1. TiCu2Al/Si (001) interface: ML-r²SCAN interfacial energy 1.0 J/m2
2. NaMo2O5 in C2/m, neutral O vacancy, O-rich: ML-r²SCAN ΔEf 4.3 eV
3. hexagonal Sr3YN3 in P63/mcm, #193: ML-r²SCAN estimated band gap 0.6 eV
4. tetragonal Fe8Sb4AsP3(100) in P4/mmm, #123: ML-r²SCAN WF 4.7 eV
5. crystalline Mo3Pt–a-HfSiO4 interface: ML-r²SCAN (remark: a learned potential made the glass) unrelaxed Wad 1.8 J/m2
6. Cu5V2O10 in P-1, (001) surface: ML-r²SCAN+U+rVV10 surface energy σ 0.7 J/m2
7. monoclinic Ni6As3SeSn2(20-1) in C2/m, #12: ML-r²SCAN WF 4.7 eV
8. orthorhombic SmCrB4 in Pbam, #55, vacancy-mediated B self-diffusion, path: the easiest: ML-r²SCAN on a learned potential's paths migration energy 2.1 eV
9. rhombohedral Y3Si2(11-20) in R-3, #148: ML-r²SCAN surface energy σ 1.2 J/m2
10. ZrOCl3 homobilayer: ML-r²SCAN+rVV10 (remark: this method failed a lab check) work of separation W_sep 0.18 J/m2
11. rhombohedral Y7Zr3Ta4MoC11 in R-3m, #166: ML-r²SCAN heat of formation -0.7 eV per atom
12. monoclinic Li2AgI3 in Cc, #9: ML-HSE06 estimated band gap 4.2 eV
13. L12 TmPt3: ML-PBEsol bulk modulus 209 GPa
14. junction between LaGa0.5Sc0.5O3 and Ba0.5Sr0.5TiO3 grown on Ba0.5Sr0.5TiO3(001): an ML model of a dielectric-dependent hybrid + spin-orbit coupling (remark: this method failed a lab check) valence band discontinuity ΔEv (positive if higher in the first layer) -0.3 eV
15. a-Si28.4Zr11.6O19.8N40.2: ML-r²SCAN (remark: a learned potential made the glass) static dielectric constant ε0 12
16. InTl3Cr2V2Cl10F2 in P1, (001) surface: ML-r²SCAN surface energy σ 0.1 J/m2